Learned estimates of DFT results for materials that may not exist (not simulated directly).

Calculations on orthorhombic TlNiSbS3 (space group P2_12_12_1, No. 19) with ML-r²SCAN yield an energy separation to the next conduction band of 0.1 eV.